- VCoRuMg [Pmmm, no. 47]: ML-r²SCAN resistivity times mean free path 29.6 ×10⁻¹⁶ Ω m²